Machine-learning estimates, not calculations

[ML-predicted HSE06] Al2O3 (C2/m), Cu migration by the interstitial mechanism, θ-phase, charge 0: long-range migration barrier = 0.17 eV
[estimated HSE06] Y2O3 (Ia-3), +5 state of Nb_int, bixbyite: migration barrier = 2.03 eV
[surrogate HSE06] cubic CeO2, one La atom in place of a host Ce atom with an interstitial Na atom as its nearest neighbour: E_B (neutral) = 3.27 eV
[ML-r2SCAN] BN (P63/mmc), Ru migration by the interstitial mechanism, hexagonal, charge +2: migration barrier = 0.77 eV
[surrogate r2SCAN] GaAs (F-43m), migration of interstitial Pd, zinc-blende, charge +2: migration enthalpy = 0.59 eV
[ML-r2SCAN] 3C-SiC, interstitially diffusing Cd in charge state 0: migration barrier = 1.67 eV
[ML-estimated HSE06] BeO (P63mc), interstitial In diffusion, wurtzite, charge +3: energy barrier for diffusion (excluding formation) = 1.74 eV
[estimated HSE06] wurtzite AlN, Na on Al's site next to interstitial N (remark: shallow levels aren't counted): ε(+3/+2) − E_V = 0.03 eV